Surrogate-model predictions

| Compound | Functional | Remark | Ideal work of separation [J m⁻²] |
|---|---|---|---|
| Li2Te(111)/Ba3Nb2O8(01-12) | estimated r2SCAN+rVV10 | - | 0.7 |
| Sr(111) on Y2Si2O7(110) (thortveitite structure) | estimated r2SCAN+rVV10 | this method failed a lab check: a work of adhesion's change between two substrates | 0.81 |